Neural-network predictions for known or invented materials.

When LaZn on CdTe(001) is calculated with ML-DFT-r2SCAN, the interface energy is -1.49 J m-2.

We ran ML-DFT-r2SCAN on the Ti₃Pt/Ga₂AsSb(110) interface and found that its interface energy is 0.27 J m-2.

We ran ML-DFT-r2SCAN on the Sc₃RuC₄/InGaAs₂(001) interface and found that its interface energy is -0.36 J m-2.

We ran ML-DFT-r2SCAN on PtCoO2 on InGaP2(001) and found that its interface energy is -1.84 J m-2.

We ran ML-DFT-r2SCAN on the RhSi/InAs(110) interface and found that its interface energy is 1.15 J m-2.

When the Ca/AlN(101̄0) interface is calculated with ML-DFT-r2SCAN, the interface energy is 1.23 J m-2.

When ZrBi on 4H-SiC(000-1) is calculated with ML-DFT-r2SCAN, the interface energy is 1.56 J m-2.

When the Ni₂Ge/F-terminated diamond(001) interface is calculated with ML-DFT-r2SCAN, the interface energy is -2.66 J m-2.

We ran ML-DFT-r2SCAN on RhSi on GaAs(110) and found that its interface energy is 1.26 J m-2.

We ran ML-DFT-r2SCAN on the LaPb₃/CdZnTe₂(001) interface and found that its interface energy is -0.46 J m-2.

We ran ML-DFT-r2SCAN on the TaC/InGaAs₂(001) interface and found that its interface energy is 1.28 J m-2.

When the Cu/AlAs(001) interface is calculated with ML-DFT-r2SCAN, the interface energy is 1.20 J m-2.